Surrogate-model predictions

According to ML-HSE06, the Lu_Hf-O_i pair in monoclinic HfO2 (remark: shallow levels aren't counted) has a thermodynamic charge transition level (0/-1) from the valence band of 1.22 eV.

According to ML-HSE06, the I_O substitutional defect and W occupying one Al site side by side in θ-Al2O3 [C2/m] (remark: shallow levels aren't counted) has a thermodynamic +4/+3 level above the valence band of 1.46 eV.

According to ML-predicted HSE06, a nearest-neighbor pair of an O interstitial and Br on the Ge site in germanium (remark: shallow levels aren't counted) has a (+1/0) level measured from the valence band maximum of 0.67 eV.

According to estimated HSE06, the Sr_Zr-Ni_i complex in monoclinic ZrO2 [P21/c] (remark: shallow levels aren't counted) has a thermodynamic 0/-1 level above the valence band of 2.66 eV.

According to surrogate HSE06, B on Si's site next to interstitial Co in 4H-SiC (remark: shallow levels aren't counted) has a 0/-1 charge-state transition energy above the VBM of 3.05 eV.

According to ML-predicted HSE06, Fe on Si's site next to Ga on Si's site in α-quartz SiO2 [P3221] (remark: shallow levels aren't counted) has a transition level above valence band (+1/0) of 0.52 eV.

At the ML-HSE06 level, As substituting for O next to the Al-on-Zr substitution in Hf0.5Zr0.5O2 in hafnia's polar orthorhombic form, with Hf and Zr in alternate (001) planes (remark: shallow levels aren't counted) shows a +6/+4 thermodynamic level (from VBM) of 1.18 eV.

According to ML-HSE06, a nearest-neighbor pair of a F atom at an interstitial site and Cl substituting for N in bulk hexagonal BN (remark: shallow levels aren't counted) has an energy of the 0/-1 transition above the valence band top of 4.9 eV.

At the ML-estimated HSE06 level, a single Si atom replacing Ga and Cl at an interstitial site on neighbouring sites in wurtzite GaN [P63mc] (remark: shallow levels aren't counted) shows a +1/0 ionization level above the VBM of 2.13 eV.

According to surrogate HSE06, interstitial C and Ti occupying one Si site side by side in hafnon (HfSiO4) (remark: shallow levels aren't counted) has a transition level above valence band (+2/+1) of 2.92 eV.

According to ML-estimated HSE06, a vacant N site beside Mn substituting for Al in wurtzite AlN (remark: shallow levels aren't counted) has a E(+1/0) − E_VBM of 1.74 eV.

According to ML-estimated HSE06, a single N interstitial adjacent to Zn occupying one Ga site in zinc-blende GaAs (remark: shallow levels aren't counted) has a location of ε(0/-1) above the valence band edge of 0.75 eV.

According to ML-HSE06, the 1NN complex of Mo at a site normally held by Y with the N_O substitutional defect in bixbyite Y2O3 (remark: shallow levels aren't counted) has a ε(+2/+1) referenced to the valence band edge of 2.26 eV.

According to estimated HSE06, substitutional Ta on the La site next to F occupying one O site in hexagonal La2O3 (remark: shallow levels aren't counted) has a location of ε(+3/+1) above the valence band edge of 4.35 eV.

According to ML-HSE06, interstitial O beside F on the Ge site in zinc-blende SiGe [F-43m] (an ordered alloy) (remark: shallow levels aren't counted) has a 0/-1 charge-state transition energy above the VBM of 0.79 eV.

At the ML-estimated DFT-HSE06 level, a defect pair of a vanadium interstitial and a Co interstitial in diamond cubic silicon [Fd$\bar{3}$m] (remark: shallow levels aren't counted) shows an ε(+/0) − E$_v$ of 0.75 eV.